Output of a DFT surrogate for real and hypothetical materials

We ran ML-DFT-r2SCAN on the (1 0 3) surface plane of Cs2BeSiC2 (space group I-42d) and found that its ionization energy is 1.89 eV.
When amorphous Si63Ba30Ca7 oxynitride with 14% N is calculated with ML-r2SCAN+rVV10 (remark: a learned potential made the glass), the density is 3.68 g/cm³.
When TaGaC (space group Cmce) is calculated with ML-DFT-r2SCAN, the bulk modulus is 183 GPa.
When chromium incorporated on the zinc sublattice in ordered Mg0.75Zn0.25O (space group Pmmm) is calculated with ML-r2SCAN with HSE06 band edges (remark: further charges may be stable), the transition level above valence band (+1/0) is 3.55 eV.
We ran ML-r2SCAN with HSE06 band edges on a niobium vacancy in Ba2GaNbO6 (space group I4/m) (growth conditions giving the lowest defect formation energy) (remark: further charges may be stable) and found that its formation energy with Fermi level in mid gap is 2.50 eV.
We ran ML-DFT-r2SCAN on TbMgB5O10 (space group P2_1/c) and found that its electronic permittivity is 3.02.
When calcium hafnium silicon oxynitride glass (Hf/(Ca+Hf+Si) = 0.44, Si/(Ca+Hf+Si) = 0.04, N/(N+O) = 0.5) is calculated with ML-r2SCAN+rVV10 (remark: a learned potential made the glass), the density is 6.00 g/cm³.
We ran ML-r2SCAN with HSE06 band edges on interstitial hydrogen in In2GeS4 (space group Pnma) (growth conditions giving the lowest defect formation energy) (remark: further charges may be stable) and found that its formation energy with Fermi level in mid gap is 1.10 eV.